Rough figures, taken from calculations and perturbed at random

We ran approximate DFT-HSE06 on a defect pair of a C antisite on the Si site and a Si vacancy in 4H-carborundum (remark: C_Si–v_Si can rearrange into a lower defect; v_Si can rearrange into a lower defect) and found that its binding energy (positive if they attract) (C_Si(0) + v_Si(-2) → C_Si–v_Si(-2)) is 0.7 eV.
We ran approximate DFT-HSE06 on a defect pair of Ta at the Hf position and a Zr vacancy in hafnium zirconate (HfZrO4) (Pc) (atomically ordered alloy) (remark: Ta_Hf–v_Zr can rearrange into a lower defect) and found that its transition level above valence band (-1/-3) is 1.45 eV.
We ran approximate DFT-HSE06 on a defect pair of B at the Ge position and a Si vacancy in zinc-blende SiGe (atomically ordered alloy) and found that its binding energy (positive if they attract) (B_Ge(-1) + v_Si(+1) → B_Ge–v_Si(0)) is 0 eV.
When a defect pair of Hf at the Si position and S at the O position in low quartz (silicon(IV) oxide) is calculated with approximate DFT-HSE06 (remark: some electrons of Hf_Si–S_O(-2) may be the host's own; the host may rearrange around Hf_Si–S_O(-2)), the transition level above valence band (0/-2) is 7.64 eV.
When a defect pair of Be at the Ga position and F at the N position in wurtzite gallium mononitride is calculated with approximate DFT-HSE06, the binding energy (positive if they attract) (Fermi level at mid-gap) is 1.81 eV.
When a defect pair of Sr at the Hf position and a F interstitial defect in monoclinic hafnium dioxide (P2_1/c) is calculated with approximate DFT-HSE06 (remark: Sr_Hf–F_i(0) can rearrange into a lower defect; the host may rearrange around Sr_Hf–F_i(0); Sr_Hf–F_i can rearrange into a lower defect; the host may rearrange around Sr_Hf(0); the host may rearrange around F_i(0); F_i can rearrange into a lower defect), the binding energy (positive if they attract) (Sr_Hf(0) + F_i(0) → Sr_Hf–F_i(0)) is 1.64 eV.
We ran approximate DFT-r2SCAN on V_{O}-mediated F_{O} diffusion in lanthanum(III) oxide (La2O3) (P-3m1) (hexagonal, q = +1) (remark: At the highest saddle the closed shell isn't the lowest electronic state; In r2SCAN a state with 2 unpaired electrons is lower at the lowest form or the saddle, and no path was calculated in it) and found that its migration barrier (within the (0 0 1) plane) is 1.8 eV.
When C at the S position in 2H-molybdenum(IV) sulfide (P6_3/mmc) is calculated with approximate DFT-HSE06, the transition level above valence band (0/-1) is 0.9 eV.